Surrogate-model predictions

* baddeleyite-type HfO2, defect pair of Zr replacing Hf and Li replacing Hf: surrogate HSE06 hybrid DFT (remark: shallow levels aren't counted) trap level E_t − E_v (+/0) 0.67 eV